Machine-learning estimates, not calculations

a film of BaPd(010) on CoGe(110) was studied in ML-estimated r²SCAN+rVV10, where its ideal work of separation (W_sep) equals 1.77 J m-2.

a film of Zr(0001) on MnPt(110) was studied in ML-estimated r²SCAN+rVV10, where its ideal work of separation (W_sep) equals 4.25 J m-2.

Within ML-estimated r²SCAN+rVV10, a film of Co2MnSi(111) on Ti5Si4(100) is found to have an ideal work of separation (W_sep) of 4.58 J m-2.

Within ML-estimated r²SCAN+rVV10, P6/mmm HfB2(10-11) on Fm-3m Mg2Si(111) (remark: this method failed a lab check: work of separation) is found to have an ideal work of separation (W_sep) of 1.57 J m-2.